These calculated values have been blurred a little, so none is exact

approximate HSE06 gives Ba on Hf's site next to Ti on Hf's site in monoclinic HfO2 (remark: the host may rearrange around Ba_Hf–Ti_Hf(0); the host may rearrange around Ba_Hf(0)) a binding energy of the pair in charge state 0 of 1.14 eV.